Estimates for ideal, clean interfaces

{"formula": "trigonal SiTe2 (01-11)/rock-salt NbN (100) junction", "xc": "estimated r2SCAN+rVV10", "W_sep [J m-2]": 1.43}
{"formula": "cubic ScAl3 (100)/cubic YSe (100) junction", "xc": "estimated r2SCAN+rVV10", "W_sep [J m-2]": 1.81}
{"formula": "tetragonal Cr5B3 (101)/tetragonal Ga2AsP (100) [zincblende (110)] junction", "xc": "estimated r2SCAN+rVV10", "remark": "this method failed a lab check: work of separation", "W_sep [J m-2]": 2.92}
{"formula": "Im-3m Ta(111) on P-4m2 InGaP2(100) [zincblende (110)]", "xc": "estimated r2SCAN+rVV10", "remark": "this method failed a lab check: work of separation", "W_sep [J m-2]": 3.55}
{"formula": "Pb (111)/BeAl2O4 (100) stack", "xc": "estimated r2SCAN+rVV10", "remark": "this method failed a lab check: a work of adhesion's change between two substrates", "W_sep [J m-2]": 0.84}
{"formula": "cubic Mo3Si (100)/hexagonal Hf (10-11) junction", "xc": "estimated r2SCAN+rVV10", "W_sep [J m-2]": 4.38}
{"formula": "rhombohedral Bi (01-15)/orthorhombic Pd3Te2 (110) junction", "xc": "estimated r2SCAN+rVV10", "W_sep [J m-2]": 1.39}
{"formula": "Pmn21 WTe2(001) on R3m Sb2TeSe2(0001)", "xc": "estimated r2SCAN+rVV10", "remark": "this method failed a lab check: work of separation", "W_sep [J m-2]": 0.27}
{"formula": "tetragonal CoPt (100)/tetragonal K2HgO2 (001) junction", "xc": "estimated r2SCAN+rVV10", "remark": "this method failed a lab check: work of separation", "W_sep [J m-2]": 0.49}
{"formula": "P4/mmm CoPt(101) on P63/mmc Ti2AlN(0001)", "xc": "estimated r2SCAN+rVV10", "W_sep [J m-2]": 5.47}
{"formula": "Ga(010) on C-ended W2C(110) (ζ-Fe2N structure)", "xc": "estimated r2SCAN+rVV10", "remark": "this method has passed no lab check, and failed one on pairs that react", "W_sep [J m-2]": 2.24}
{"formula": "trigonal HfTe2 (0001)/orthorhombic NiSi (001) junction", "xc": "estimated r2SCAN+rVV10", "W_sep [J m-2]": 0.69}
{"formula": "cubic InP (110)/tetragonal Bi2O2Te (112) junction", "xc": "estimated r2SCAN+rVV10", "W_sep [J m-2]": 0.71}
{"formula": "Pm-3m HoHg(100) on R-3m Sb(0001)", "xc": "estimated r2SCAN+rVV10", "W_sep [J m-2]": 1.96}
{"formula": "fcc Cu (100)/cubic CsPbCl3 (100) junction", "xc": "estimated r2SCAN+rVV10", "remark": "this method failed a lab check: work of separation", "W_sep [J m-2]": 0.66}
{"formula": "monoclinic ZrTe3 (001)/orthorhombic FeB (110) junction", "xc": "estimated r2SCAN+rVV10", "W_sep [J m-2]": 1.16}
{"formula": "Hf (0001)/Ta-terminated Ta2N (10−11) stack", "xc": "estimated r2SCAN+rVV10", "remark": "this method has passed no lab check, and failed one on pairs that react", "W_sep [J m-2]": 4.47}
{"formula": "tetragonal K2PtCl4 (111)/trigonal Pr2O2S (01-11) junction", "xc": "estimated r2SCAN+rVV10", "W_sep [J m-2]": 0.67}
{"formula": "hexagonal Ti (10-11)/rhombohedral KHoS2 (0001) junction", "xc": "estimated r2SCAN+rVV10", "remark": "this method failed a lab check: work of separation", "W_sep [J m-2]": 0.38}
{"formula": "tetragonal W2B (101)/TaN (10-10) (P-6m2) junction", "xc": "estimated r2SCAN+rVV10", "W_sep [J m-2]": 3.7}
{"formula": "face-centered cubic Al (100)/trigonal SrZn2P2 (0001) junction", "xc": "estimated r2SCAN+rVV10", "remark": "this method failed a lab check: work of separation", "W_sep [J m-2]": 0.98}
{"formula": "hexagonal MoN (10-10)/cubic PbTiO3 (100) junction", "xc": "estimated r2SCAN+rVV10", "remark": "this method failed a lab check: work of separation", "W_sep [J m-2]": 2.32}
{"formula": "face-centered cubic Pt (110)/hexagonal CuAlO2 (10-10) junction", "xc": "estimated r2SCAN+rVV10", "remark": "this method failed a lab check: work of separation", "W_sep [J m-2]": 1.38}
{"formula": "body-centered cubic Na (100)/rhombohedral B (10-11) junction", "xc": "estimated r2SCAN+rVV10", "remark": "this method failed a lab check: work of separation", "W_sep [J m-2]": 1.74}
{"formula": "hexagonal Nb3Se4 (11-20)/NaCl-type PaN (100) junction", "xc": "estimated r2SCAN+rVV10", "W_sep [J m-2]": 1.47}
{"formula": "P-421c Pd4Se(100) on R3c BiFeO3(11-20)", "xc": "estimated r2SCAN+rVV10", "remark": "this method failed a lab check: work of separation", "W_sep [J m-2]": 1.69}
{"formula": "tetragonal Cr5B3 (112)/hexagonal Tc (10-11) junction", "xc": "estimated r2SCAN+rVV10", "W_sep [J m-2]": 5.77}
{"formula": "cubic ZrRh3 (110)/orthorhombic ScGe (010) junction", "xc": "estimated r2SCAN+rVV10", "W_sep [J m-2]": 4.2}
{"formula": "hexagonal MoP (10-11)/hexagonal YGa2 (0001) junction", "xc": "estimated r2SCAN+rVV10", "W_sep [J m-2]": 2.97}
{"formula": "I4/mmm MoSi2(001) on Ia-3 Sc2O3(100)", "xc": "estimated r2SCAN+rVV10", "remark": "this method failed a lab check: work of separation", "W_sep [J m-2]": 1.61}
{"formula": "tetragonal NbRu (101)/trigonal Co2AlSi2 (11-20) junction", "xc": "estimated r2SCAN+rVV10", "W_sep [J m-2]": 4.16}
{"formula": "face-centered cubic Ac (111)/hexagonal NbAu2 (10-10) junction", "xc": "estimated r2SCAN+rVV10", "W_sep [J m-2]": 2.9}